Surrogate-model predictions:

LaNi₄P₃ in P4/mmm, no. 123, (100) face by an ML model of the study of adsorption in HSE06+D4 (starting from r²SCAN's structures) → HSE06+D4 adsorption energy of fluorine -1.72 eV
KRu₂(P₂O₇)₂ in P1̄, no. 2 by ML-hybrid DFT (HSE06) → predicted band gap 0.53 eV
Cu2HgSiSe4 in I-42m, (001) surface, from the bulk band edges by ML-hybrid DFT (HSE06) → ionisation energy 5.23 eV
C2H16B9N in P21 by ML-hybrid DFT (HSE06) → predicted band gap 5.39 eV
HgZnSn₂As₄ in I4̄, no. 82, (100) face by ML-RPBE → surface energy per unit area 0.37 J m-2
CaTa₂Ru₃ in P4/mmm, no. 123 by ML-DFT (r2SCAN) → plasma energy ħω_p 2.95 eV
melt-quenched amorphous Si₀.₇₂Ta₀.₁₅Y₀.₁₃O₂.₀₁ by an ML model of a learned potential → mass per unit volume 3.31 g/cc
NaSmS₂ in R3̄m, no. 166, substitutional phosphorus impurity at the sulfur site by ML-r²SCAN+rVV10 with HSE06 band edges (remark: further charges may be stable; 4f levels left out) → acceptor ionization energy (-/0) 1.24 eV
Os(0001) on a rutile-structured SnO₂(100) substrate by ML-r²SCAN+rVV10 with HSE06 band edges → Ec − EF at the interface 0.17 eV
amorphous Sn75As17Hf8 oxide by ML-DFT (r2SCAN) (remark: a learned potential made the glass) → static relative permittivity 14.1
K₃Rb₃Sc₄Bi₂O₁₂ in C2/m, no. 12 by ML-hybrid DFT (HSE06) → predicted band gap 3.92 eV
amorphous Pb53Y30Al17 oxide by ML-r²SCAN+rVV10 (remark: a learned potential made the glass) → elastic modulus (E) 50.2 GPa
Pb₃O₄(100) on MgH₂(100), fit 3 by ML-r²SCAN+rVV10 (remark: this method failed a lab check) → interface separation energy 1.26 J m-2
Mg₆MnCuGeWS₁₂ in P1, no. 1 by ML-DFT (r2SCAN) → static dielectric constant 11.4
P42/n Hf3Ge(100) on I4/mmm Ba4As2O(001) by ML-r²SCAN+rVV10 with HSE06 band edges (remark: this method failed a lab check) → Ec − EF at the interface -0.03 eV
PuHg8 in I4/mmm by ML-DFT (r2SCAN) → modulus of rigidity 6.3 GPa
melt-quenched amorphous Sn₀.₅₆Hf₀.₃₁Zn₀.₁₃O₁.₈₇ by ML-r²SCAN+rVV10 (remark: a learned potential made the glass) → elastic modulus (E) 131 GPa
K₆Pu₂Np₆US₁₈ in C2/m, no. 12 by ML-GW (G0W0 from HSE06) → predicted band gap 1.61 eV
Ba3Rh3Zn in C2/m by ML-DFT (r2SCAN) → plasma energy ħω_p 2.17 eV
Y₂Mg₂C in P3̄m1, no. 164 by ML-DFT (r2SCAN) → modulus of rigidity 29.5 GPa
Ta₂TiV₃W₁₆ in P4mm, no. 99 by ML-DFT (r2SCAN) → K0 281 GPa
LaTaO₄ in C2/c, no. 15, (100) face, from the bulk band edges by ML-hybrid DFT (HSE06) → ionisation energy 7.45 eV
HBaAsO₄ in P31c, no. 159 by ML-DFT (r2SCAN) → modulus of rigidity 22.0 GPa
ThS₃ homobilayer by ML-r²SCAN+rVV10 (remark: this method failed a lab check) → separation work 0.279 J m-2
InAlP (In fraction 0.5)/Ge heterostructure on GaAs(001) by ML-HSE06 + SOC (remark: this method failed a lab check) → VBM of In₀.₅Al₀.₅P relative to Ge -1.32 eV
ZrTe₂(0001)/ZnIn₂Te₄(100) stack, fit 3 by ML-r²SCAN+rVV10 with HSE06 band edges (remark: this method failed a lab check) → Ec − EF at the interface 0.51 eV
Sr₉Ca₃Mn₂Ga₄Si₁₂ in P6̄m2, no. 187 by ML-hybrid DFT (HSE06) → predicted band gap 0.00 eV
ZnTaO3F in P-1, Co on Ta's site by ML-hybrid DFT (HSE06) (remark: further charges may be stable) → transition level ε(0/+) measured from the VBM 0.71 eV
W(100) contact to 1L-GaSe by ML-r²SCAN+rVV10 → unrelaxed work of adhesion 4.58 J m-2
MgV2Rh3As3 in Cc by ML-DFT (r2SCAN) → electron band mass 1.22 m_e
Pr2Ni2Nb in Immm, (121) surface by ML-DFT (r2SCAN) → work function Φ 3.19 eV
Ca₃Ni₃(AsO₄)₄ in P2₁/c, no. 14 by ML-DFT (r2SCAN) → modulus of rigidity 43.7 GPa